Formula, Method, Remark, Valence-band edge of the first layer above that of the second layer [eV]
interface of Al0.0625Ga0.9375As0.375P0.625 with GaP0.8125As0.1875 (substrate: GaAs(001)), ML-HSE06+SOC, this method failed a lab check, 0.0